# Properties predicted by machine learning for materials that may not exist (not simulated directly)

formula & theory & remark & barrier height ΦBn [eV] \\
\hline
ErGa₂/SiGe (001) metal-semiconductor junction & ML-r²SCAN with HSE06 band edges & this method failed a lab check; 4f levels left out & 0.37 \\
VPd2 on AlN(0001) & ML-r²SCAN with HSE06 band edges & this method failed a lab check & 2.92 \\